ML-r2SCAN gives Gd₄Al₃Ag₃Te₆O₆ (No. 122) an average LTC at room temperature excluding isotope scattering, from r2SCAN Boltzmann transport calculations of 0.92 W/m-K.
ML-r2SCAN gives K₂La₂HfFe₂C₁₄N₁₆ (No. 2) (temperature: 300) an average LTC at room temperature excluding isotope scattering, from r2SCAN Boltzmann transport calculations of 0.95 W/m-K.
ML-r2SCAN+rVV10 gives Ba₂LaAlTe₅ (No. 36) (T = 300 K) a κL (isotopically pure) of 1.18 W/m-K.
ML-r2SCAN+rVV10 gives CaCd₄S₅ (No. 160) (T = 300 K) a κL (isotopically pure) of 5.2 W/m-K.